# Predictions of a model fitted to DFT for possibly hypothetical materials (not simulated directly)

ML-RPBE run on Zr3Ge (No. 82), (101)-oriented surface finished: energy of adsorption of CO (GGA-RPBE) = -2.92 eV